Values estimated by a neural network for known or invented materials (not simulated directly).

[ML-r²SCAN] Ni6GaGe (221) (space group Fm-3m): r2SCAN Ead(CO) = -2.21 eV
[ML-RPBE] Fe2WO4(TeO3)2 (100) (space group C2/c): Ead of H using RPBE = -0.19 eV
[an ML model of a dielectric-dependent hybrid + SOC] KTaO3/CaZrO3 on PrScO3(001) (remark: this method failed a lab check): CBO (CaZrO3 relative to KTaO3) = 2.07 eV
[ML-HSE06] LiGaSiO4 (space group Pna2_1): predicted E_gap = 6.15 eV
[ML-r²SCAN+rVV10] C18H16Cl2 (space group P-1): conduction-band effective mass = 3.6 m_0
[ML-DD-RSH-CAM] Ag2MgSnS4 (space group Pmn2_1), phosphorus atom occupying a sulfur lattice site (remark: further charges may be stable): E(1-/0) - E_VBM = 1.47 eV
[ML-HSE06] CsNi2Se3 (space group P-3m1): predicted E_gap = 1.27 eV
[ML-r²SCAN and r²SCAN+rVV10] FeAsTe (space group P2_12_12): high-frequency dielectric constant = 23.0